Output of a DFT surrogate (not simulated directly)

ML-DFT-HSE06 run on BaSrCd2O2Se2 (11-20) (P3m1), from the bulk band edges finished: VBM depth below vacuum = 5.21 eV
ML-DFT-r2SCAN run on Ca8AgZn2 (10-1) (C2/m) finished: E_vac − E_F = 2.74 eV
ML-DFT-r2SCAN run on MnTi3O7 (R-3), temperature: 300 finished: direction-averaged phonon thermal conductivity of the isotopically pure crystal at 300 K from the Boltzmann transport equation with r2SCAN = 5.4 W/(m K)
ML-DFT-r2SCAN run on NaLaNb3WO12 (P-1) finished: ΔH_f = -2.89 eV/atom
ML-HSE06 on a learned potential's paths run on Pb3Fe3Ge2AsO14 (P321), Pb diffusing interstitially, ion charge: 2, path: the easiest finished: diffusion energy barrier = 0.36 eV
ML-DFT-r2SCAN run on ZnTe2Rh15 (C2/m) finished: incompressibility = 214 GPa
ML-DFT-r2SCAN run on crystalline TaTiRe2 gate on a-HfO2 (remark: a learned potential made the glass) finished: unrelaxed work of adhesion = 3.51 J/m^2
ML-r2SCAN+rVV10 run on glassy GeTeSe (atomic ratio Ge:Te:Se = 13:64:23) (remark: a learned potential made the glass) finished: density (d) = 5.24 g/cm^3